Machine-learning estimates, not calculations

Within ML-estimated HSE06, S on O's site next to Si on Hf's site in polar orthorhombic HfO2 (space group Pca21) (remark: shallow levels aren't counted) is found to have a +6/+4 level, VBM-referenced of 1.01 eV.
Mobile interstitial S in charge state 0 in Y3Al5O12 (space group Ia-3d) (garnet) was studied in ML-predicted r2SCAN, where its kinetic barrier to long-range diffusion equals 0.85 eV.
Vanadium diffusing interstitially in zinc blende ZnS (1+ charge state) was studied in ML-predicted HSE06, where its migration barrier equals 1.03 eV.
The In_Mo-Si_Mo complex in 2H-MoS2 (space group P63/mmc) was studied in surrogate HSE06 (remark: shallow levels aren't counted), where its thermodynamic -1/-2 level above the valence band equals 0.44 eV.
Within ML-predicted HSE06, a complex of Zr replacing an In atom and interstitial Mn in bixbyite In2O3 (space group Ia-3) is found to have a binding energy (attraction positive) for Zr_In(+1) + Mn_i(+1) → Zr_In–Mn_i(+2) of -0.28 eV.
Within ML-estimated r2SCAN, Pd(i) in the +2 charge state in wurtzite BeO is found to have a migration barrier of 1.46 eV.
Interstitial bromine diffusion in ZnTe (space group F-43m) (zinc-blende, charge -1) was studied in ML-HSE06, where its kinetic barrier to long-range diffusion equals 1 eV.
A complex of Cu at a Si site and a C_i interstitial in zircon, ZrSiO4 was studied in surrogate HSE06 (remark: shallow levels aren't counted), where its distance of the +2/0 level below the conduction band equals 3.68 eV.
Within ML-predicted HSE06, the In_Ti-Li_i complex in anatase TiO2 (space group I41/amd) is found to have a binding energy (positive if they attract) (In_Ti(0) + Li_i(+1) → In_Ti–Li_i(+1)) of 0.08 eV.
Within ML-predicted HSE06, a single Cr interstitial next to the Fe interstitial in silicon (remark: shallow levels aren't counted) is found to have a ε(+2/+1) referenced to the valence band edge of 0.43 eV.
P on O's site next to interstitial Li in β-Ga2O3 (space group C2/m) was studied in ML-estimated HSE06 (remark: shallow levels aren't counted), where its position of the +2/0 level above the VBM equals 2.28 eV.
Interstitial C atoms, q = 0 in ZnSe (zinc-blende) was studied in ML-predicted r2SCAN, where its hopping barrier for long-range diffusion equals 1.01 eV.
Within ML-predicted HSE06, C substituting for Al next to Sn at a site normally held by Al in α-Al2O3 (remark: shallow levels aren't counted) is found to have a ε(+2/+1) referenced to the valence band edge of 4.38 eV.
The Na_C substitutional defect and the Ge-on-Si substitution on neighbouring sites in 4H-SiC was studied in estimated HSE06 (remark: shallow levels aren't counted), where its +2/+1 level relative to the VBM equals 0.8 eV.
Ga at a site normally held by Si and substitutional Ge on the Si site side by side in β-Si3N4 was studied in estimated HSE06, where its energy released by the reaction Ga_Si(-1) + Ge_Si(0) → Ga_Si–Ge_Si(-1) equals -0.06 eV.
Within ML-predicted HSE06, the nearest-neighbour configuration of one Ga atom in place of a host Si atom and the O-on-Ge substitution in SiGe, ordered as zinc blende (the real alloy is random) (remark: shallow levels aren't counted) is found to have a ε(+1/0) − E_V of 0.67 eV.
A carbon atom occupying a germanium site next to an antimony atom occupying a germanium site in diamond-cubic Ge was studied in surrogate HSE06 (remark: shallow levels aren't counted), where its transition level above valence band (+1/0) equals 0.64 eV.
Within surrogate HSE06, C replacing an O atom paired with a Si vacancy in α-quartz SiO2 is found to have a binding energy of the +2 complex of 10.2 eV.
Within ML-estimated HSE06, P on Al's site next to Zn on Al's site in wurtzite AlN is found to have a binding energy for E_F pinned at the conduction band's bottom of -0.63 eV.
As on the O sublattice as a nearest neighbour of Ti on the Hf sublattice in Hf0.5Zr0.5O2 in hafnia's polar orthorhombic form, with Hf and Zr in alternate (001) planes was studied in surrogate HSE06 (remark: shallow levels aren't counted), where its -1/-2 level, VBM-referenced equals 4.17 eV.
Vanadium at an interstitial site paired with selenium on a lattice site in cubic diamond (C) was studied in ML-predicted HSE, where its binding energy of the complex for (Se<sub>C</sub>–vanadium<sub>i</sub>) (q = +2) from Se<sub>C</sub> (q = +1) + vanadium<sub>i</sub> (q = +1) (positive = bound) equals 0.46 eV.
Within estimated HSE06, a complex of substitutional hafnium on the zinc sublattice and the zinc vacancy in wurtzite ZnO (space group P63mc) is found to have a binding energy with the Fermi level at the valence band's top of 0.47 eV.
Within estimated HSE06, the Ag_Ga-I_As complex in zinc-blende GaAs is found to have a binding energy (positive if they attract) (between neutral defects) of 3.34 eV.
Within surrogate HSE06, the nearest-neighbour pair of Mn at a site normally held by Ga and the La-on-Ga substitution in hexagonal GaN is found to have a binding energy (positive if they attract) (La_Ga(0) + Mn_Ga(-1) → La_Ga–Mn_Ga(-1)) of 0.14 eV.